Learned estimates of DFT results for materials that may not exist (not calculations).

Compound	Space group	Case	Functional	Remark	Result
CoGaGeO4	P6_3/m, No. 176	-	ML-r2SCAN+U	-	K0 132 GPa
CeAsO4Cl	P312, No. 149	-	ML-HSE	-	high-frequency relative permittivity 4.02
NiSi on β-Ga2O3(100)	-	-	ML-r2SCAN with HSE06 band edges	this method failed a lab check	n-type Schottky barrier height 0.26 eV
junction between In0.25Al0.1875Ga0.5625As and In0.6875Ga0.3125P, coherently strained to (001)-oriented ZnSe	-	-	ML-HSE06 + SOC	this method failed a lab check	barrier height for electrons going from In0.25Al0.1875Ga0.5625As to In0.6875Ga0.3125P 0.01 eV
hafnium rhenium boride (HfRe2B15)	P-3m1, No. 164	(11-20) face	ML-r²SCAN	-	specific surface energy 2.90 J m-2
Mo(110)/TaC(001) interface	-	-	ML-r2SCAN+rVV10	this method failed a lab check	reversible work per unit area to separate the interface into two free surfaces 3.85 J m-2
Zn(0001)/ReO3(110) interface	-	-	ML-r2SCAN+rVV10	this method failed a lab check	reversible work per unit area to separate the interface into two free surfaces 0.59 J m-2
sodium praseodymium telluride (NaPrTe2)	Fd-3m, No. 227	Sb at the Te position (Sb_Te)	ML-HSE	further charges may be stable; 4f levels left out	(+1/0) charge transition level above the VBM 0.28 eV
Ca(111) on Mo2N(001) (anti-anatase structure)	-	-	ML-r2SCAN+rVV10	this method failed a lab check	reversible work per unit area to separate the interface into two free surfaces 2.09 J m-2
GeSc6O11	Cc	-	ML-r2SCAN+U	-	effective mass of electrons 2.8 m_e
non-crystalline germanium-arsenic-tellurium (18 at.% Ge, 43 at.% As and 39 at.% Te)	-	-	ML-r2SCAN+rVV10	a learned potential made the glass	E_form 0.09 eV/atom
CuCo2Se4S2	P2/m, No. 10	-	ML-r2SCAN+rVV10	-	G 47.1 GPa